Approximate values: calculated results with some random noise added.

Turning to a complex of Si on the Ge site and Si on the Ge site in quartz-type GeO₂, the approximate HSE06 hybrid DFT binding energy (positive if they attract) (between neutral defects) amounts to about 0.17 eV.
According to approximate HSE06 hybrid DFT, the binding energy (positive if they attract) (between neutral defects) for a complex of Sn on the In site and N on the P site in ZB InP equals about 0.3 eV.
With the approximate HSE06 hybrid DFT functional, the binding energy (positive if they attract) (between neutral defects) for a complex of the Cl interstitial and a substitutional Sn impurity in c-Si works out to -0.06 eV.
Density functional theory with approximate HSE06 hybrid DFT puts the binding energy (positive if they attract) (between neutral defects) for a complex of Ga on the Si site and Ga on the Si site in zinc blende Si₀.₅Ge₀.₅ (an ordered alloy) at about -0.3 eV.
In this work, the binding energy (positive if they attract) (between neutral defects) for Na on Mg's site next to Sc on Mg's site in MgO (Fm-3m) at the approximate HSE06 hybrid DFT level is about 6.7 eV.
Going by approximate HSE06 hybrid DFT, the binding energy (positive if they attract) (between neutral defects) for a complex of Ga on the Si site and B on the Si site in 4H-SiC should be 0.9 eV.
Q: What is the approximate HSE06 hybrid DFT binding energy (positive if they attract) (between neutral defects) for a complex of Zr on the Al site and Ti on the Al site in wurtzite AlN? A: 1.21 eV.
Method: approximate HSE06 hybrid DFT; property: binding energy (positive if they attract) (between neutral defects); structure: a complex of La on the Hf site and La on the Hf site in ferroelectric orthorhombic HfO₂; value: 0.16 eV.
